Estimates, from a fitted model

# ML-estimated C11 [GPa]; ML-estimated formation enthalpy [eV/atom]; ML-estimated tensile modulus [GPa]
YNi2B2Te 230, -0.63, 161
Rb3Zn2F7 100, -2.88, 64
Sr$_{3}$Cs$_{3}$Fe$_{2}$F$_{15}$ 71, -3.37, 49.8
YSBr (space group P4/nmm) 71, -2.33, 39.1
Cd$_{2}$Sn 67, -0.01, 43.3
Li$_{3}$LaSb$_{2}$ 90, -0.95, 76
Rb3Li3Sm2S5O13 90, -2.26, 59
Pd0.94Y0.06 230, -0.17, 138
Mo0.98W0.02NbV 330, -0.09, 167
barium monochloride (BaCl) 62, -2.28, 38.0
Al$_{0.72}$Pt$_{3.28}$ 330, -0.48, 215
KReTe4 37, -0.30, 22.8
K$_{3}$Dy$_{3}$Mg$_{2}$S$_{8}$ 90, -2.04, 69
K$_{3}$ReO$_{5}$ (space group P3$_{1}$) 54, -1.98, 41.5
Mo3Sb4.68Te2.32 170, -0.19, 150
Rh$_{0.7}$Ni$_{0.3}$ 370, 0.01, 312
Eu$_{2}$P$_{2}$RuO$_{9}$ 180, -2.78, 114
NbVW 330, -0.04, 182
Pt$_{0.12}$Au$_{1.88}$P$_{0.951}$ 160, -0.04, 66
LiBrO$_{3}$ 67, -0.74, 48.0
GaAg$_{2}$TeClI$_{2}$ 31, -0.54, 20.4
Mg0.982Zn0.018O2H2 160, -1.91, 89
Nb3.19Ir0.81 350, -0.31, 254
Ni$_{54}$Al$_{23}$Fe$_{23}$ 180, -0.35, 168